ML-r2SCAN gives SrRh$_3$B (Pm$\bar{3}$m) a direction-averaged coefficient of linear thermal expansion (CLTE) at 300 K of 10.0 ppm/K.

ML-r²SCAN, quasi-harmonic to first order predicts that Sr4Ni3B16Rh21 (R3) has a r²SCAN orientation-averaged coefficient of linear thermal expansion at 300 K of 7.6 ppm/K.

ML-r²SCAN, quasi-harmonic to first order predicts that Ba$_3$MgSi$_2$O$_8$ (C2/c) has a r²SCAN orientation-averaged coefficient of linear thermal expansion at 300 K of 12.3 ppm/K.

ML-r²SCAN, quasi-harmonic to first order predicts that Na$_2$Y$_2$Nb$_4$V$_3$W (Cm) has a r²SCAN orientation-averaged coefficient of linear thermal expansion at 300 K of 12.5 ppm/K.

ML-r²SCAN+rVV10, quasi-harmonic to first order predicts that In$_{16}$BiP$_{15}$ (I$\bar{4}$3m) has a r²SCAN orientation-averaged coefficient of linear thermal expansion at 300 K of 4.5 ppm/K.

ML-r²SCAN, quasi-harmonic to first order gives Be2BCN4 (I-4) a r²SCAN orientation-averaged coefficient of linear thermal expansion at 300 K of 3.5 ppm/K.

ML-r²SCAN+rVV10, quasi-harmonic to first order gives Hf$_6$Zr$_3$ScN$_2$ (P2$_1$/c) a r²SCAN orientation-averaged coefficient of linear thermal expansion at 300 K of 6.4 ppm/K.

ML-r²SCAN, quasi-harmonic to first order gives YMgCo4 (F-43m) a r²SCAN orientation-averaged coefficient of linear thermal expansion at 300 K of 15.7 ppm/K.

ML-r2SCAN predicts that TaCrP4 (Cm) has a direction-averaged coefficient of linear thermal expansion (CLTE) at 300 K of 7.1 ppm/K.

ML-r²SCAN, quasi-harmonic to first order gives Ba2ZrO4 (P4322) a r²SCAN orientation-averaged coefficient of linear thermal expansion at 300 K of 9.5 ppm/K.

ML-r²SCAN, quasi-harmonic to first order predicts that SrC$_2$ (C2/c) has a r²SCAN orientation-averaged coefficient of linear thermal expansion at 300 K of 14.7 ppm/K.

ML-r2SCAN predicts that Zn$_2$TcO$_4$ (R$\bar{3}$) has a direction-averaged coefficient of linear thermal expansion (CLTE) at 300 K of 3.5 ppm/K.

ML-r2SCAN gives Mn$_8$Si$_3$Rh$_{21}$ (R$\bar{3}$m) a direction-averaged coefficient of linear thermal expansion (CLTE) at 300 K of 9.7 ppm/K.

ML-r2SCAN predicts that Sr$_7$Zr(ScO$_3$)$_6$ (R$\bar{3}$) has a direction-averaged coefficient of linear thermal expansion (CLTE) at 300 K of 9.9 ppm/K.

ML-r2SCAN predicts that Ba$_3$Sc$_6$Rh$_2$Au$_3$ (I$\bar{4}$3d) has a direction-averaged coefficient of linear thermal expansion (CLTE) at 300 K of 13.5 ppm/K.

ML-r²SCAN, quasi-harmonic to first order predicts that Si$_{39}$C$_{41}$ (P1) has a r²SCAN orientation-averaged coefficient of linear thermal expansion at 300 K of 2.4 ppm/K.

ML-r2SCAN gives TiCo$_2$Zn (Fm$\bar{3}$m) a direction-averaged coefficient of linear thermal expansion (CLTE) at 300 K of 11.0 ppm/K.

ML-r²SCAN, quasi-harmonic to first order predicts that ScO$_2$ (Pnma) has a r²SCAN orientation-averaged coefficient of linear thermal expansion at 300 K of 9.7 ppm/K.

ML-r2SCAN predicts that Mo$_3$B$_2$ (P4/mbm) has a direction-averaged coefficient of linear thermal expansion (CLTE) at 300 K of 5.8 ppm/K.

ML-r²SCAN, quasi-harmonic to first order predicts that C4H7Cl3O (P21/c) has a r²SCAN orientation-averaged coefficient of linear thermal expansion at 300 K of 29.1 ppm/K.

ML-r²SCAN, quasi-harmonic to first order gives Al$_2$Zn$_3$Ga$_6$CuO$_{16}$ (Fd$\bar{3}$m) a r²SCAN orientation-averaged coefficient of linear thermal expansion at 300 K of 6.7 ppm/K.

ML-r²SCAN, quasi-harmonic to first order predicts that NaLa$_4$GaO$_{12}$ (C2/c) has a r²SCAN orientation-averaged coefficient of linear thermal expansion at 300 K of 11.1 ppm/K.

ML-r²SCAN, quasi-harmonic to first order gives ScU3Co4Pt4 (Cmc21) a r²SCAN orientation-averaged coefficient of linear thermal expansion at 300 K of 10.9 ppm/K.

ML-r²SCAN, quasi-harmonic to first order predicts that YSc$_2$CBi (P4/mmm) has a r²SCAN orientation-averaged coefficient of linear thermal expansion at 300 K of 10.6 ppm/K.

ML-r²SCAN, quasi-harmonic to first order gives CeHfGe$_2$O$_8$ (I$\bar{4}$m2) a r²SCAN orientation-averaged coefficient of linear thermal expansion at 300 K of 3.6 ppm/K.

ML-r²SCAN, quasi-harmonic to first order gives Zn$_4$MoN$_4$ (Pmn2$_1$) a r²SCAN orientation-averaged coefficient of linear thermal expansion at 300 K of 8.1 ppm/K.

ML-r2SCAN predicts that Cr$_5$Ge$_3$ (I4/mcm) has a direction-averaged coefficient of linear thermal expansion (CLTE) at 300 K of 19.3 ppm/K.

ML-r2SCAN predicts that Ca$_3$CdO$_4$ (R$\bar{3}$c) has a direction-averaged coefficient of linear thermal expansion (CLTE) at 300 K of 12.2 ppm/K.

ML-r²SCAN+rVV10, quasi-harmonic to first order gives BaSi$_7$P$_{10}$ (P1) a r²SCAN orientation-averaged coefficient of linear thermal expansion at 300 K of 7.2 ppm/K.

ML-r²SCAN, quasi-harmonic to first order gives LiCoB$_4$ (Pmc2$_1$) a r²SCAN orientation-averaged coefficient of linear thermal expansion at 300 K of 8.7 ppm/K.

ML-r2SCAN gives CaMg3Cu4O8 (P4/mmm) a direction-averaged coefficient of linear thermal expansion (CLTE) at 300 K of 12.2 ppm/K.

ML-r²SCAN, quasi-harmonic to first order predicts that Rb2SrTaO3N (P-1) has a r²SCAN orientation-averaged coefficient of linear thermal expansion at 300 K of 15.2 ppm/K.